| Crystal | Symmetry | Case | Functional | Remark | Result |
|---|---|---|---|---|---|
| TlScZr2Se6 | P-31m | N atom occupying a Se lattice site (N_{Se}) | ML-r²SCAN with HSE06 band edges | further charges may be stable | acceptor ionization energy (0/1−) 0.00 eV |
| Mn3Ga2O8 | C2/m | - | ML-r²SCAN+U | - | K_0 150 GPa |
| Y2Ni2In | Cmmm | - | ML-DFT (r2SCAN) | without LO-TO splitting | highest phonon wavenumber at q = 0 (without LO–TO splitting) 214 cm⁻¹ |
| NiSi2 on CdS(10-10) | - | - | ML-DFT (r2SCAN) | - | energy per unit interface area 0.99 J m-2 |
| Cs2PbCl6(111)/NaI(100) interface, lattice match 2 | - | - | ML-r²SCAN+rVV10 | this method failed a lab check | work of separation per unit area 0.25 J m-2 |
| β-Ga2O3(-201) contacted by Zr2Si | - | - | ML-r²SCAN with HSE06 band edges | this method failed a lab check | Φ_Bn -0.23 eV |
| CaYZr9Sn | I41/amd | (001) surface | ML-DFT (r2SCAN) | - | γ_surf 1.04 J m-2 |
| Ge3O3N2 | Cmcm | at 300 K | ML-DFT (r2SCAN) | - | lattice contribution to thermal conductivity in the isotopically pure limit 19.1 W/m·K |
| Y12Ge3P9Pt4 | C2/m | - | ML-DFT (r2SCAN) | - | ω_p 2.25 eV |
| Nb4Co5Bi5 | I-4 | - | ML-DFT (r2SCAN) | - | static ε_r 35.2 |
| KLaW2O8 | C2/m | - | ML-DFT (r2SCAN) | - | shear modulus G 40.7 GPa |
| PbAl2Ge2O8 | P21/c | O self-interstitial (O_{i}) | ML-hybrid DFT (HSE06) | further charges may be stable | trap level E_t − E_v (1+/0) 1.09 eV |
| CaZn2In2 | I4/mmm | - | ML-DFT (r2SCAN) | - | estimated energy band gap 0.00 eV |
| Fm-3m NaCl(110) on P-4m2 HgCdTe2(112) [zincblende (110)] | - | - | ML-r²SCAN+rVV10 with HSE06 band edges | - | band offset VBM(NaCl) − VBM(HgCdTe2) -3.19 eV |
| Hf3ThSiC4 | Pm | - | ML-r²SCAN, quasi-harmonic to first order | - | r2SCAN-calculated average linear thermal expansivity at T = 300 K 6.0 10⁻⁶/K |
| Ba12Cu6Al | Im-3 | - | ML-DFT (r2SCAN) | - | formation energy per atom -0.01 eV/atom |